compound & symmetry & functional & remark & maximum zone-center phonon frequency (no LO-TO splitting) [cm⁻¹] \\
\hline
Sc2Zn3Ga5Cu2Au3 & P-4m2, No. 115 & ML-DFT-r2SCAN & without LO-TO splitting & 245 \\
SrPd(PO4)2 & P1, No. 1 & ML-DFT-r2SCAN & without LO-TO splitting & 1153 \\
Sr2NiUO6 & Fm-3m, No. 225 & ML-r2SCAN+U & without LO-TO splitting & 784 \\
MoO(SeO4)2 & P21/c, No. 14 & ML-r2SCAN+rVV10 & without LO-TO splitting & 1082 \\
Sn2(KO4)Br & Ama2, No. 40 & ML-DFT-r2SCAN & without LO-TO splitting & 752 \\
Ra2SiRu4C & P-1, No. 2 & ML-DFT-r2SCAN & without LO-TO splitting & 752 \\
Sr6ScAl(GdO3)6 & R-3, No. 148 & ML-r2SCANh & without LO-TO splitting & 672 \\
Zn3InAlSe6 & R3, No. 146 & ML-r2SCAN+rVV10 & without LO-TO splitting & 359 \\
BeGaBO4 & R-3, No. 148 & ML-DFT-r2SCAN & without LO-TO splitting & 1137 \\
KMoO(PO4)Cl & P-4m2 & ML-r2SCAN+U & without LO-TO splitting & 1147 \\
Cs2Zn11C2N16 & P21/m, No. 11 & ML-DFT-r2SCAN & without LO-TO splitting & 2092 \\
BiSnSbO6 & P-31c, No. 163 & ML-r2SCANh & without LO-TO splitting & 683 \\
Li3SrGaSe4 & Pnma, No. 62 & ML-r2SCAN+rVV10 & without LO-TO splitting & 394 \\
In3SeBr7 & P3m1, No. 156 & ML-r2SCAN+rVV10 & without LO-TO splitting & 235 \\
KPrP4O12 & P21, No. 4 & ML-DFT-r2SCAN & without LO-TO splitting & 1319 \\
RbTaSi3O9 & P-6c2 & ML-DFT-r2SCAN & without LO-TO splitting & 1191 \\
CoGaV3S8 & R3m & ML-DFT-r2SCAN & without LO-TO splitting & 436 \\
RbLiO & Pnma, No. 62 & ML-DFT-r2SCAN & without LO-TO splitting & 672 \\
CaNa2S2 & P-3m1, No. 164 & ML-DFT-r2SCAN & without LO-TO splitting & 271 \\
LiAl5S8 & P-42m & ML-DFT-r2SCAN & without LO-TO splitting & 523 \\
AcC9 & P-3m1, No. 164 & ML-DFT-r2SCAN & without LO-TO splitting & 1465 \\
LuCo7Cu2Ag7O18 & C2/c, No. 15 & ML-DFT-r2SCAN & without LO-TO splitting & 664 \\
KAs4O6I & P6/mmm, No. 191 & ML-r2SCAN+rVV10 & without LO-TO splitting & 793 \\
Rb2AgH4 & P42/mnm & ML-DFT-r2SCAN & without LO-TO splitting & 1848 \\
Sc4InGaC2 & P-6m2, No. 187 & ML-DFT-r2SCAN & without LO-TO splitting & 507 \\
CrKS & P3m1, No. 156 & ML-r2SCAN+rVV10 & without LO-TO splitting & 357 \\
CsZnPO4 & Pnma & ML-DFT-r2SCAN & without LO-TO splitting & 1154 \\
NaLi3Ti2O6 & C2/m, No. 12 & ML-DFT-r2SCAN & without LO-TO splitting & 689 \\
Ca(HSO4)2 & P21/c, No. 14 & ML-DFT-r2SCAN & without LO-TO splitting & 3348 \\
BaMo2O2(Cr2O7)2 & P21/c, No. 14 & ML-r2SCAN+U & without LO-TO splitting & 1022 \\
Rb2OsO2F4 & I4/mmm, No. 139 & ML-DFT-r2SCAN & without LO-TO splitting & 938 \\
C18H28ScN14O2Se2 & P-1, No. 2 & ML-r2SCAN+rVV10 & without LO-TO splitting & 3543 \\